{"compound": "CsRbZnI4", "space_group": "P21/m", "method": "ML-r2SCAN+rVV10", "hole mass [m_e]": 1.02}
{"compound": "H14TiMo4N2F6", "space_group": "P-1", "method": "ML-r2SCAN+rVV10", "hole mass [m_e]": 7.6}
{"compound": "CoCl3", "space_group": "C2", "method": "ML-r2SCAN+U", "hole mass [m_e]": 3.9}
{"compound": "Sr2TiO4", "space_group": "P21/c", "method": "ML-DFT-r2SCAN", "hole mass [m_e]": 7.3}
{"compound": "C7H5CuN6Se", "space_group": "P21/c", "method": "ML-r2SCAN+rVV10", "hole mass [m_e]": 6.4}
{"compound": "NaAlVO4F", "space_group": "P21", "method": "ML-r2SCAN+rVV10, averaged at 300 K", "mean hole mass [mₑ]": 5.3}
{"compound": "Sr4Cu8Sn3GeSe4O12", "space_group": "I-42m", "method": "ML-HSE06 with spin–orbit coupling", "hole mass [m_e]": 1.68}
{"compound": "LuZn3GaO6", "space_group": "R3m", "method": "ML-DFT-r2SCAN", "hole mass [m_e]": 2.48}
{"compound": "Y2CuGaS5", "space_group": "Cmc21", "method": "ML-DFT-r2SCAN", "hole mass [m_e]": 1.09}
{"compound": "NiNbSbO6", "space_group": "Pbcn", "method": "ML-r2SCAN+U", "hole mass [m_e]": 4.5}
{"compound": "Na2B5C2N3", "space_group": "C2221", "method": "ML-DFT-r2SCAN", "hole mass [m_e]": 0.80}
{"compound": "SeS2", "space_group": "Fd-3m", "method": "ML-HSE06 with spin-orbit coupling where it matters, averaged at 300 K", "mean hole mass in HSE06 [mₑ]": 1.04}
{"compound": "YPTeS3", "space_group": "P-1", "method": "ML-r2SCAN+rVV10", "hole mass [m_e]": 1.35}
{"compound": "C10H18N4O6", "space_group": "P-1", "method": "ML-r2SCAN+rVV10", "hole mass [m_e]": 10.2}
{"compound": "Tl4Se3S3O14", "space_group": "P-1", "method": "ML-DFT-r2SCAN", "hole mass [m_e]": 6.0}
{"compound": "H6Pd2C2N2O", "space_group": "P2", "method": "ML-DFT-r2SCAN", "hole mass [m_e]": 0.98}
{"compound": "C16H11Cl4CsO6", "space_group": "P2221", "method": "ML-r2SCAN+rVV10", "hole mass [m_e]": 12.7}
{"compound": "BaAg2ZrS4", "space_group": "P21/c", "method": "ML-r2SCAN+rVV10", "hole mass [m_e]": 0.81}
{"compound": "BeSiSb2", "space_group": "I-42d", "method": "ML-r2SCAN+rVV10", "hole mass [m_e]": 0.265}
{"compound": "Rb3Y2ScS6", "space_group": "C2/m", "method": "ML-r2SCAN+rVV10", "hole mass [m_e]": 0.89}
{"compound": "Ga3As2PO12", "space_group": "C2221", "method": "ML-DFT-r2SCAN", "hole mass [m_e]": 7.0}
{"compound": "PmSc7O12", "space_group": "I212121", "method": "ML-DFT-r2SCAN", "hole mass [m_e]": 4.7}
{"compound": "InScP2S8", "space_group": "P222", "method": "ML-r2SCAN+rVV10", "hole mass [m_e]": 2.18}
{"compound": "K2NpI6", "space_group": "R-3", "method": "ML-r2SCAN+rVV10", "hole mass [m_e]": 5.0}